# Values estimated by a neural network for possibly hypothetical materials

[ML-r²SCAN+rVV10 with HSE06 band edges] Pb(111)/MgTiO3(0001) interface: electron barrier height = 1.84 eV
[ML-r²SCAN] HfAl2O5 [Cmcm], (112) surface, from the bulk band edges: VBM depth below vacuum = 7.21 eV
[ML-r²SCAN+rVV10] amorphous niobium silicon tungsten gallium oxide (Si/(Nb+Si+W+Ga) = 0.24, W/(Nb+Si+W+Ga) = 0.09, Ga/(Nb+Si+W+Ga) = 0.05) (remark: a learned potential made the glass): ΔE_f = -2.74 eV atom⁻¹
[ML-r²SCAN] Nb [P63/mmc], dilute Sc solute: heat of solution ΔH_sol from the pure element = 0.36 eV
[ML-r²SCAN+D3] a-Ge–Si–As–Se (11 at.% Ge, 11 at.% Si, 36 at.% As and 42 at.% Se) (remark: a learned potential made the glass): estimated band gap E_g excluding band-tail states = 1.62 eV
[ML-r²SCAN+U] CrCaP4O12 [C2/m], at 300 K: isotopically pure κ_ph = 1.49 W/m-K
[ML-r²SCAN] Zn7SiN6 [Ibam]: isotope-pure κ_ph at T = 300 K, averaged over directions (BTE, r2SCAN) = 2.97 W/m-K
[ML-r²SCAN+rVV10] Cr(110)/TaB(101) interface (remark: this method failed a lab check): interfacial cleavage energy = 4.33 J/m²
[ML-r²SCAN+rVV10] cubic SrSe(100) grown on cubic SrTe(100) (remark: this method failed a lab check): work of separation (WoS) = 0.60 J/m²
[ML-r²SCAN] amorphous Si79N21 at 2.433 g/cm³ (remark: a learned potential made the glass): static dielectric constant ε_0 = 15.7
[ML-PBEsol + spin-orbit coupling] Zr3TiMnCu2 [P4/mmm]: electron-phonon resistivity at 300 K = 69 μΩ-cm
[ML-r²SCAN] amorphous silicon titanium tantalum oxide (Ti/(Si+Ti+Ta) = 0.21, Ta/(Si+Ti+Ta) = 0.17) (remark: a learned potential made the glass): estimated band gap (tail states included) = 3.56 eV